Machine-learning estimates, not calculations

the Fd-3m MgCu₂(111)/P6₃/mmc WSe₂(0001) interface was studied in surrogate r²SCAN+rVV10 (remark: this method failed a lab check: work of separation), where its work of separation equals 0.87 J/m².
Within surrogate r²SCAN+rVV10, the P2₁/c LaVO₄(010)/Fddd BaAu₂P₄(001) interface is found to have a work of separation of 0.47 J/m².
Within surrogate r²SCAN+rVV10, the P6₃/mmc TaS₂(0001)/Pm-3m ThRh₃(100) interface is found to have a work of separation of 2.65 J/m².
Within surrogate r²SCAN+rVV10, the Fd-3m HfW₂(100)/Cmcm HfGe₂(010) interface is found to have a work of separation of 4.74 J/m².